Sn dissolved in W at 600 K was studied in ML-r²SCAN, where its grain boundary segregation free energy equals -1.5 eV.
Al dissolved in Pd at 550 K was studied in ML-r²SCAN, where its grain boundary segregation free energy equals -0.2 eV.
Within ML-r²SCAN, Cd dissolved in Co at 850 K is found to have a grain boundary segregation free energy of -0.7 eV.
Mn dissolved in Cu at 500 K was studied in ML-r²SCAN, where its grain boundary segregation free energy equals -0.2 eV.
Bi in Cu at 750 K was studied in ML-r²SCAN, where its grain boundary segregation free energy equals -1.0 eV.
Within ML-r²SCAN, Rh dissolved in Ni at 500 K is found to have a grain boundary segregation free energy of -0.3 eV.
Within ML-r²SCAN, Ta dissolved in Al at 750 K is found to have a grain boundary segregation free energy of -0.3 eV.
Sc dissolved in Cu at 700 K was studied in ML-r²SCAN, where its grain boundary segregation free energy equals -0.8 eV.
Rh dissolved in Cu at 650 K was studied in ML-r²SCAN, where its grain boundary segregation free energy equals -0.1 eV.
Ir dissolved in Pd at 850 K was studied in ML-r²SCAN, where its grain boundary segregation free energy equals -0.1 eV.
Within ML-r²SCAN, Te dissolved in Al at 500 K is found to have a grain boundary segregation free energy of -1.1 eV.
Sn dissolved in Ta at 600 K was studied in ML-r²SCAN, where its grain boundary segregation free energy equals -0.4 eV.